Estimates for ideal, clean interfaces

{"compound": "C2/m As2Te3(001) on R-3m NaTmS2(10-14)", "method": "estimated r²SCAN+rVV10", "work of separation [J/m²]": 0.38}